{"compound": "Sr5GaBiTe5Se", "space_group": "Pm", "method": "ML-r²SCAN+rVV10", "electron effective mass m* [m_0]": 0.29}
{"compound": "triclinic Rh2Ni3Co2MnLa4O16", "space_group": "P-1", "method": "ML-r²SCAN+U", "electron effective mass m* [m_0]": 3.5}
{"compound": "monoclinic C8H7FO2", "space_group": "P21/c", "method": "ML-r²SCAN+rVV10", "electron effective mass m* [m_0]": 5.7}
{"compound": "rhombohedral ThHTeI", "space_group": "R3m", "method": "ML-r²SCAN+rVV10", "electron effective mass m* [m_0]": 1.02}
{"compound": "monoclinic InSrRbCl6", "space_group": "P2", "method": "ML-r²SCAN+rVV10", "electron effective mass m* [m_0]": 0.98}
{"compound": "triclinic NbAl3O6", "space_group": "P1", "method": "ML-r2SCAN", "electron effective mass m* [m_0]": 3.5}
{"compound": "trigonal SnSbTe2I", "space_group": "P321", "method": "ML-r²SCAN+rVV10", "electron effective mass m* [m_0]": 0.225}
{"compound": "monoclinic PuSr2K3O6", "space_group": "C2/m", "method": "ML-r2SCAN", "electron effective mass m* [m_0]": 23.8}
{"compound": "triclinic VZrPbNaO6", "space_group": "P-1", "method": "ML-r²SCAN+U", "electron effective mass m* [m_0]": 2.61}
{"compound": "Ba4Ca4Te3Se3S2", "space_group": "Cc", "method": "ML-r²SCAN+rVV10", "electron effective mass m* [m_0]": 0.49}
{"compound": "monoclinic C5H5CdIN6O", "space_group": "P21/c", "method": "ML-r²SCAN+rVV10", "electron effective mass m* [m_0]": 8.2}
{"compound": "triclinic SrSn3GePbS3O8", "space_group": "P-1", "method": "ML-r²SCAN, without spin-orbit coupling, over all directions", "electron effective mass m* [m_0]": 0.48}
{"compound": "orthorhombic SrMgSe2", "space_group": "Immm", "method": "ML-r2SCAN", "electron effective mass m* [m_0]": 0.37}
{"compound": "AgScO2", "space_group": "P2/c", "method": "ML-r2SCAN", "electron effective mass m* [m_0]": 0.69}
{"compound": "Ca2GaInO5", "space_group": "Cm", "method": "ML-r²SCAN+U", "electron effective mass m* [m_0]": 0.37}
{"compound": "Pb2V3O9", "space_group": "Cc", "method": "ML-r²SCAN+U", "electron effective mass m* [m_0]": 5.3}